Machine-learning estimates, not calculations

Calculations on Pb(111) on SrO-ended SrTiO3(001) (cubic perovskite structure) with ML-predicted r2SCAN+rVV10 (remark: this method failed a lab check: a work of adhesion's change between two substrates) yield an ideal work of separation (W<sub>sep</sub>) of 0.47 J/m2.

With ML-predicted r2SCAN+rVV10, we obtain for a hexagonal Ti(0001)/tetragonal AgAlTe<sub>2</sub>(110) junction (remark: this method failed a lab check: work of separation) a separation work of 2.2 J/m2.

With ML-predicted r2SCAN+rVV10, we obtain for a hexagonal Co(0001)/trigonal La<sub>2</sub>O<sub>2</sub>S(0001) junction (remark: this method failed a lab check: work of separation) a separation work of 1.06 J/m2.

Calculations on a hexagonal Ti<sub>2</sub>AlN(0001)/cubic Al(111) junction with ML-predicted r2SCAN+rVV10 yield a separation work of 3.98 J/m2.

With ML-predicted r2SCAN+rVV10, we obtain for an orthorhombic YGe<sub>3</sub>(010)/rhombohedral RbLaO<sub>2</sub>(10-14) junction (remark: this method failed a lab check: work of separation) a separation work of 1.6 J/m2.

With ML-predicted r2SCAN+rVV10, we obtain for a rhombohedral LiPb(01-12)/cubic TiC(100) junction a separation work of 1.25 J/m2.

Calculations on a hexagonal LiPd(0001)/orthorhombic TiSi(210) junction with ML-predicted r2SCAN+rVV10 yield a separation work of 3.02 J/m2.

Calculations on a cubic ZnSe(110)/orthorhombic TlI(111) junction with ML-predicted r2SCAN+rVV10 yield a separation work of 0.43 J/m2.

With ML-predicted r2SCAN+rVV10, we obtain for a tetragonal MgH<sub>2</sub>(110)/tetragonal Cs<sub>2</sub>HgO<sub>2</sub>(001) junction a separation work of 0.29 J/m2.

With ML-predicted r2SCAN+rVV10, we obtain for a W(100) (Pm-3n)/cubic TbHg(110) junction a separation work of 3.43 J/m2.

Calculations on a hexagonal Ti<sub>2</sub>GaC(0001)/orthorhombic NaMgF<sub>3</sub>(001) junction with ML-predicted r2SCAN+rVV10 (remark: this method failed a lab check: work of separation) yield a separation work of 1.23 J/m2.

With ML-predicted r2SCAN+rVV10, we obtain for a tetragonal PrOI(001)/tetragonal ZnIn<sub>2</sub>Se<sub>4</sub>(100) junction a separation work of 0.2 J/m2.

Calculations on P63/mmc Ti(0001) on F-43m GaN(110) with ML-predicted r2SCAN+rVV10 (remark: this method failed a lab check: work of separation) yield a separation work of 4.03 J/m2.

Calculations on the Au(001)/GeO<sub>2</sub>(0001) (quartz structure) interface with ML-predicted r2SCAN+rVV10 (remark: this method failed a lab check: a work of adhesion's change between two substrates) yield an ideal work of separation (W<sub>sep</sub>) of 0.43 J/m2.

Calculations on an orthorhombic HfSi(001)/orthorhombic IrGe(011) junction with ML-predicted r2SCAN+rVV10 yield a separation work of 2.75 J/m2.

With ML-predicted r2SCAN+rVV10, we obtain for a cubic HfW<sub>2</sub>(110)/cubic SrMg(100) junction a separation work of 2.83 J/m2.

Calculations on Pm-3m FeNi3(110) on P-6m2 WN(10-10) with ML-predicted r2SCAN+rVV10 yield a separation work of 3.02 J/m2.

With ML-predicted r2SCAN+rVV10, we obtain for a cubic CoAl(110)/tetragonal SrMoO<sub>4</sub>(001) junction (remark: this method failed a lab check: work of separation) a separation work of 0.82 J/m2.

With ML-predicted r2SCAN+rVV10, we obtain for a cubic Na(100)/cubic TiCoSb(100) junction (remark: this method failed a lab check: work of separation) a separation work of 1.15 J/m2.

Calculations on a cubic MgAu(110)/tetragonal TiAl(101) junction with ML-predicted r2SCAN+rVV10 yield a separation work of 2.38 J/m2.

With ML-predicted r2SCAN+rVV10, we obtain for a cubic Ag(111)/rhombohedral PrAlO<sub>3</sub>(10-14) junction (remark: this method failed a lab check: work of separation) a separation work of 0.75 J/m2.

With ML-predicted r2SCAN+rVV10, we obtain for a cubic InP(100)/rhombohedral CuGaO<sub>2</sub>(01-12) junction a separation work of 0.81 J/m2.

With ML-predicted r2SCAN+rVV10, we obtain for a cubic RbCl(100)/cubic LiH(100) junction a separation work of 0.17 J/m2.

With ML-predicted r2SCAN+rVV10, we obtain for Fm-3m TiN(100) on P-4m2 CdZnTe2(100) [zincblende (110)] (remark: this method failed a lab check: work of separation) a separation work of 0.46 J/m2.

With ML-predicted r2SCAN+rVV10, we obtain for P-62m TaN(11-20) on I4/mmm Sm2O2Te(103) (remark: this method failed a lab check: work of separation) a separation work of 1.2 J/m2.

With ML-predicted r2SCAN+rVV10, we obtain for a cubic ZnTe(110)/rhombohedral KPrO<sub>2</sub>(10-14) junction a separation work of 0.44 J/m2.

With ML-predicted r2SCAN+rVV10, we obtain for an orthorhombic Pd<sub>3</sub>Te<sub>2</sub>(010)/tetragonal Gd<sub>2</sub>BiO<sub>2</sub>(001) junction a separation work of 2.67 J/m2.

With ML-predicted r2SCAN+rVV10, we obtain for a cubic LuNiSb(110)/cubic TlBr(110) junction a separation work of 1.19 J/m2.

Calculations on a monoclinic Pd<sub>5</sub>B<sub>2</sub>(100)/monoclinic Lu<sub>2</sub>WO<sub>6</sub>(101) junction with ML-predicted r2SCAN+rVV10 (remark: this method failed a lab check: work of separation) yield a separation work of 1.42 J/m2.

Calculations on an orthorhombic LaScO<sub>3</sub>(100)/cubic CuBr(110) junction with ML-predicted r2SCAN+rVV10 yield a separation work of 0.92 J/m2.

Calculations on P21/m HfTe3(001) on Aem2 Ta3S2(010) with ML-predicted r2SCAN+rVV10 yield a separation work of 0.31 J/m2.

With ML-predicted r2SCAN+rVV10, we obtain for an orthorhombic Ag<sub>3</sub>Sn(001)/tetragonal ScVO<sub>4</sub>(110) junction (remark: this method failed a lab check: work of separation) a separation work of 0.47 J/m2.